Estimates, from a fitted model

For each compound: ML-estimated θ_D [K]; ML-estimated volume per atom [Å³]
La1 Rh2 Sb2 | 250, 21.1
LuMnGe (P-62m) | 293, 18.52
Nb3FeO6 | 488, 11.46
Mn2.14Sr0.86TeO6 | 421, 12.28
Fe4 P12 Tm1 | 653, 13.73
Al12 Pd17 | 333, 14.31
Ga1 Pd1 Tb1 | 229, 19.58
Bi1 Cs1 S2 Se2 Sn2 | 155, 30.6